{"formula": "HfO2 covered by crystalline Cr3Pt", "xc": "ML-DFT (r2SCAN)", "remark": "a learned potential made the glass; this method failed a lab check", "effective work function of the metal on the dielectric [eV]": 4.26}
{"formula": "ZrO2 covered by crystalline W3ZrC4", "xc": "ML-DFT (r2SCAN)", "remark": "a learned potential made the glass; this method failed a lab check", "effective work function of the metal on the dielectric [eV]": 4.00}